Estimated by a model fitted to DFT

P-3m1 HfS2(0001) on P-3m1 Ac2O3(0001) by ML-r2SCAN+rVV10 → work per unit area to separate the interface into two free surfaces 1.02 J/m²
P2/c ZnWO4 (111) covered by F-43m BAs (110) by ML-r2SCAN+rVV10 → work per unit area to separate the interface into two free surfaces 0.58 J/m²
Pmmn Cu3Sn (001) covered by P6/mmm TaB2 (0001) by ML-r2SCAN+rVV10 → work per unit area to separate the interface into two free surfaces 3.7 J/m²
C2/m Ca3V2O8 (11-2) covered by Pm-3m TbZn (100) by ML-r2SCAN+rVV10 (remark: this method failed a lab check: work of separation) → work per unit area to separate the interface into two free surfaces 1.93 J/m²
Pmmm KAuO2 (001) covered by C2/m Pt3Si (10-1) by ML-r2SCAN+rVV10 (remark: this method failed a lab check: work of separation) → work per unit area to separate the interface into two free surfaces 0.55 J/m²
R-3m TlBiTe2 (0001) covered by R-3c Fe2O3 (0001) by ML-r2SCAN+rVV10 → work per unit area to separate the interface into two free surfaces 0.66 J/m²
R-3c Al2O3 (0001) covered by Pm-3m ScAl3 (110) by ML-r2SCAN+rVV10 (remark: this method failed a lab check: work of separation) → work per unit area to separate the interface into two free surfaces 1.84 J/m²
F-43m TmNiSb (110) covered by R-3m CdCN2 (01-12) by ML-r2SCAN+rVV10 → work per unit area to separate the interface into two free surfaces 1.25 J/m²
P6_3/mmc Al5C3N (0001) covered by P4_2/mnm TaO2 (100) by ML-r2SCAN+rVV10 (remark: this method failed a lab check: work of separation) → work per unit area to separate the interface into two free surfaces 1.08 J/m²
R-3m NaRhO2 (0001) covered by P6_3mc GaN (10-10) by ML-r2SCAN+rVV10 → work per unit area to separate the interface into two free surfaces 1.17 J/m²
F-43m TiPtGe(100) on Fm-3m SrS(100) by ML-r2SCAN+rVV10 → work per unit area to separate the interface into two free surfaces 1.42 J/m²
P63mc InN(0001)A on Fm-3m Rb2PtCl6(111) by ML-r2SCAN+rVV10 → work per unit area to separate the interface into two free surfaces 0.87 J/m²